Source of all values: a machine-learned model estimating the named method's output, not calculations or measurements. Some random noise has been added.

For Sn (100) on Mo2B (101) (CuAl2 structure) with 8.3 O atoms per square nanometre between them (remark: not checked against measurements), we find the ML-predicted r²SCAN work of adhesion (energy per area to part the interface into relaxed surfaces, leaving the impurity where the energy is lower) to be 0.7 J/m2.
The ML-predicted r²SCAN number for the segregation energy of an interface between Hf2Si and SiGe (100) containing one B atom in an interstitial position (remark: an idealized interface) is -3.81 eV.
If ML-predicted r²SCAN is used for the TiN (001)/Y2O3 (110) (bixbyite structure) interface with H at a dose of 5.1e14 cm^-2 (remark: not checked against measurements), the resulting relaxed work of separation is 0.9 J/m2.
As for the Cu3Au (111)-on-VB (101) (CrB structure) interface carrying C at a coverage of 1/3 ML (remark: not checked against measurements), the relaxed work of separation (impurity left on the energetically preferred surface) with ML-predicted r²SCAN comes out at about 2.16 J/m2.
For the Zn (0001)/MoSi2 (110) (molybdenum disilicide structure) boundary decorated with a sheet density of 2.8e14 H atoms per cm² (remark: not checked against measurements), the ML-predicted r²SCAN relaxed work of separation is 1.3 J/m2.
In this work, the E_bind (energy cost of separating the pair) for neutral defects for the Ba–F complex (Ba_Ge–Fᵢ) in diamond-cubic Ge (Fd-3m, cubic) at the ML-predicted HSE level is about 1.48 eV.
Within the ML-predicted r²SCAN approximation, the bulk-to-interface segregation energy for the Cr/Si (111) interface with the As-on-Si substitution (remark: an idealized interface) takes the value about -0.8 eV.
